In the case of Fe2NbO8Sc, the room-temperature ML-estimated modulus of rigidity is 66 GPa.